Estimates, from a fitted model

Columns: ML-estimated Debye temperature Θ_D [K]; ML-estimated melting point [K]; ML-estimated thermal conductivity [W m⁻¹ K⁻¹]
LaSi2Pd4Rh | 277, 1600, 13.1
CaGe7Ir3 | 320, 1500, 3.70
Ca7N9NbZr2 | 524, 2100, 3.41
GdCo4In intermetallic | 307, 1500, 13.1
Ti0.9Al0.1 | 428, 1700, 8.0
strontium manganese sulfide (SrMnS) (P4/nmm) | 297, 1800, 2.95
yttrium titanium germanide (YTiGe3) | 382, 1600, 13.5
gallium silicide (GaSi2) | 420, 830, 30.4
InNi2Pd intermetallic (Fm-3m) | 282, 1400, 33.6
Ca2MnFe2As2S2 | 282, 1400, 2.25
Ag5 B6 La1 S18 Sr5 | 259, 1200, 0.74
YSn3Rh2 intermetallic | 284, 1600, 10.9
B4 Ge3 Pt9 | 231, 1300, 9.4
Zn0.023Sn0.952Pd2.956Au0.069 intermetallic | 296, 1500, 12.3
Tb0.98Bi0.81Te1.16S0.05 | 193, 1600, 10.0
TbZr2 intermetallic | 222, 1600, 11.8
sodium rubidium mercury phosphide (Na3.92Rb0.08HgP2) | 234, 940, 1.67
F2 O1 Pb2 Sb2 Zr2 | 191, 1200, 1.33
La1 Ru9 Si4 | 385, 2000, 6.8
Cl3 La5 O10 Te2 (C2/m) | 286, 1800, 1.73
Ag3 Ba2 O6 Sb1 | 241, 1400, 1.63
La(AuCo)2 | 201, 1400, 15.4
molybdenum rhenium silicide (Mo4.4Re0.6Si3) | 494, 2300, 12.5
rubidium cobalt telluride (RbCoTe2) | 187, 1000, 1.92
manganese iridium osmium boride (Mn2.15Ir4.2Os0.8B2) | 315, 1800, 10.0
tantalum vanadium silicide (Ta2V3.45Si0.55) | 365, 2200, 10.5
zinc silver bromide (ZnAg2Br4) | 111, 570, 0.380
EuPt2Sn4 intermetallic | 210, 1300, 11.4
LaCdGa4 intermetallic | 285, 1100, 16.4
LuGe2Pd5 | 238, 1500, 9.3
KRh2 intermetallic | 242, 1300, 22.0
YbRh2Ga intermetallic (Fm-3m) | 267, 1700, 29.4